Rough figures, taken from calculations and perturbed at random

When Si on Ga's site next to a vacancy of Zn in InGaZnO4 (P2/m) (an ordered alloy) is calculated with approximate HSE06 hybrid DFT, the Eb (energy cost of separating the pair) for Fermi energy at the conduction band edge is 1.2 eV. When a pair made of substitutional rhenium on the tungsten site and a tungsten vacancy defect in tungstenite (WS2) (P63/mmc, #194) is calculated with approximate HSE06 hybrid DFT (remark: Re_W–v_W(-3) may not be converged; the donor level of Re_W is probably too deep; v_W(-3) may not be converged), the Eb (energy cost of separating the pair) for Re_W^0 + v_W^-3 ⇌ (Re_W–v_W)^-3 is 1.26 eV. We ran approximate HSE06 hybrid DFT on a pair made of substitutional calcium on the aluminum site and the hydrogen interstitial in alpha-Al2O3 and found that its Eb (energy cost of separating the pair) for Fermi energy at mid-gap is 0.79 eV. We ran approximate HSE06 hybrid DFT on a pair made of substitutional chlorine on the selenium site and substitutional chlorine on the selenium site in 2H-WSe2 and found that its Eb (energy cost of separating the pair) for Cl_Se^0 + Cl_Se^0 + e⁻ ⇌ (Cl_Se–Cl_Se)^-1 is 0.44 eV. When a pair made of substitutional calcium on the hafnium site and substitutional silicon on the hafnium site in baddeleyite-type HfO2 is calculated with approximate HSE06 hybrid DFT (remark: some electrons of Ca_Hf–Si_Hf(-3) may be the host's own), the Eb (energy cost of separating the pair) for Ca_Hf^-2 + Si_Hf^-1 ⇌ (Ca_Hf–Si_Hf)^-3 is 0.68 eV. When a pair made of substitutional arsenic on the silicon site and substitutional gallium on the silicon site in zinc-blende Si0.5Ge0.5 (an ordered alloy) is calculated with approximate HSE06 hybrid DFT (remark: As_Si–Ga_Si(0) can rearrange into a lower defect), the Eb (energy cost of separating the pair) for Fermi energy at the valence band edge is 0.16 eV. When Be on Si's site next to vanadium (V, which isn't a vacancy) on Si's site in 4H-SiC (P63mc) is calculated with approximate HSE06 hybrid DFT, the Eb (energy cost of separating the pair) for Be_Si^-1 + vanadium_Si^0 ⇌ (Be_Si–vanadium_Si)^-1 is 1.55 eV. We ran approximate HSE06 hybrid DFT on a pair made of substitutional phosphorus on the tellurium site and substitutional phosphorus on the tellurium site in ZnTe (F-43m, #216) and found that its Eb (energy cost of separating the pair) for P_Te^-1 + P_Te^-1 ⇌ (P_Te–P_Te)^-2 is -0.54 eV. We ran approximate HSE06 hybrid DFT on a pair made of substitutional lanthanum on the zirconium site and substitutional silicon on the hafnium site in ordered Hf0.5Zr0.5O2 (Pc, #7) (an ordered alloy) and found that its Eb (energy cost of separating the pair) for Fermi energy at mid-gap is 0.8 eV. When a pair made of substitutional silicon on the zirconium site and a zirconium vacancy defect in monoclinic ZrO2 (P21/c, #14) is calculated with approximate HSE06 hybrid DFT (remark: the host may rearrange around Si_Zr–v_Zr(0); the host may rearrange around v_Zr(0); v_Zr can rearrange into a lower defect), the Eb (energy cost of separating the pair) for Si_Zr^0 + v_Zr^0 ⇌ (Si_Zr–v_Zr)^0 is 1.04 eV. When Hf on Si's site next to N on O's site in alpha-quartz SiO2 (P3221) is calculated with approximate HSE06 hybrid DFT, the Eb (energy cost of separating the pair) for neutral defects is -0.48 eV. When a pair made of substitutional yttrium on the zirconium site and an oxygen vacancy defect in ZrSiO4 (I41/amd, #141) is calculated with approximate HSE06 hybrid DFT, the Eb (energy cost of separating the pair) for Fermi energy at the valence band edge is 0.49 eV. We ran approximate HSE06 hybrid DFT on Cl on O's site next to Sn on Zn's site in wurtzite ZnO (P63mc) and found that its Eb (energy cost of separating the pair) for Cl_O^+1 + Sn_Zn^+1 + e⁻ ⇌ (Cl_O–Sn_Zn)^+1 is -0.41 eV. When a pair made of substitutional aluminum and substitutional beryllium in cubic diamond (C) is calculated with approximate HSE06 hybrid DFT, the Eb (energy cost of separating the pair) for Fermi energy at the conduction band edge is -2.77 eV. When a gallium-vacancy complex in Ge-I is calculated with approximate HSE06 hybrid DFT, the Eb (energy cost of separating the pair) for neutral defects is 0.94 eV. We ran approximate HSE06 hybrid DFT on a pair made of substitutional boron on the silicon site and substitutional phosphorus on the silicon site in Si2N2O (Cmc21, #36) and found that its Eb (energy cost of separating the pair) for B_Si^-1 + P_Si^+1 ⇌ (B_Si–P_Si)^0 is 0.78 eV. When a pair made of substitutional beryllium on the gallium site and substitutional tin on the gallium site in wurtzite GaN (P63mc, #186) is calculated with approximate HSE06 hybrid DFT, the Eb (energy cost of separating the pair) for neutral defects is 3.29 eV. When a pair made of substitutional carbon and substitutional sulfur in diamond cubic Si is calculated with approximate HSE06 hybrid DFT, the Eb (energy cost of separating the pair) for C_Si^0 + S_Si^+1 ⇌ (C_Si–S_Si)^+1 is 0.56 eV. We ran approximate HSE06 hybrid DFT on a pair made of substitutional sodium on the tin site and an oxygen vacancy defect in α-SnO (P4/nmm, #129) and found that its Eb (energy cost of separating the pair) for Na_Sn^-1 + v_O^+2 ⇌ (Na_Sn–v_O)^+1 is 0.85 eV. When a pair made of substitutional fluorine on the oxygen site and substitutional nitrogen on the oxygen site in hexagonal La2O3 is calculated with approximate HSE06 hybrid DFT (remark: F_O–N_O(+3) has rearranged away from the named sites; the host may rearrange around F_O–N_O(+3); the host may rearrange around N_O(+2)), the Eb (energy cost of separating the pair) for F_O^+1 + N_O^+2 ⇌ (F_O–N_O)^+3 is -0.65 eV. We ran approximate HSE06 hybrid DFT on a pair made of substitutional magnesium on the silicon site and the oxygen interstitial in β-Si3N4 (remark: Mg_Si–O_i(+1) can rearrange into a lower defect; Mg_Si–O_i can rearrange into a lower defect) and found that its Eb (energy cost of separating the pair) for Fermi energy at the valence band edge is 1.6 eV. When a pair made of substitutional cadmium on the gallium site and substitutional tellurium on the phosphorus site in zinc-blende GaP is calculated with approximate HSE06 hybrid DFT, the Eb (energy cost of separating the pair) for Fermi energy at the valence band edge is 0.58 eV. We ran approximate HSE06 hybrid DFT on a pair made of substitutional carbon on the oxygen site and substitutional molybdenum on the indium site in c-In2O3 (remark: C_O–Mo_In(+6) has rearranged away from the named sites; C_O–Mo_In(+6) may not be converged; the host may rearrange around C_O–Mo_In(+6); the host may rearrange around C_O(+4); a level of C_O–Mo_In may be missing) and found that its Eb (energy cost of separating the pair) for C_O^+4 + Mo_In^+2 ⇌ (C_O–Mo_In)^+6 is -2.91 eV. We ran approximate HSE06 hybrid DFT on a pair made of substitutional hafnium on the aluminum site and an oxygen vacancy defect in rhombohedral AlLaO3 and found that its Eb (energy cost of separating the pair) for Hf_Al^+1 + v_O^0 ⇌ (Hf_Al–v_O)^+1 is -0.15 eV.